Cd$_{3}$Sr$_{2}$TeSe$_{4}$ (I-4m2, no. 119), absolute temperature 300 K by ML-r2SCAN+rVV10 -> median group velocity of heat-carrying phonons 1.47 km s⁻¹
Y3Al2GeRh6 (C2/c) by ML-r2SCAN -> minimum Drude plasma frequency over polarization directions 2.31 eV
Al$_{4}$Mg$_{9}$Se$_{11}$O$_{4}$ (C2/m, no. 12) by ML-r2SCAN+rVV10 and r2SCAN -> centre of the most intense infrared absorption band 571 cm-1
SrCa6Zn2 (C2/m) by ML-r2SCAN -> elastic modulus c$_{66}$ 14.8 GPa
Ca6Zn2N (Fm-3m) by ML-r2SCAN (remark: probably metallic, and in good metals electrons carry most of the heat) -> glass limit of κ$_{lat}$ 0.599 W m⁻¹ K⁻¹
film of Pm-3m AuZn(100) on Fd-3m Si(100), fit 4 by ML-r2SCAN+rVV10 -> interface dipole -0.37 eV
Cs3GaAs2 (Ibam) by ML-r2SCAN -> highest longitudinal-optic (LO) polar mode frequency 209 cm-1
Sr$_{4}$Ba$_{8}$Te$_{9}$Se$_{3}$ (P-3m1, no. 164) by ML-r2SCAN+rVV10 -> F$_{vib}$(1000 K) -544 meV/atom
Pt$_{8}$Ni$_{4}$AlMn$_{3}$Mg$_{6}$ (C2/m, no. 12) by ML-r2SCAN -> unscreened intraband plasma energy 3.70 eV
Cu7Ag7SbAs (I4cm) by ML-r2SCAN -> cohesive energy E$_{c}$ 3.24 eV/atom
(010) SnSiSe$_{3}$ surface (P2/c, no. 13) by ML-r2SCAN -> predicted surface band gap 1.39 eV
Ba$_{2}$NI (R-3m, no. 166) by ML-r2SCAN+rVV10 shifted to the HSE06 gap -> refractive-index anisotropy at 589 nm 0.035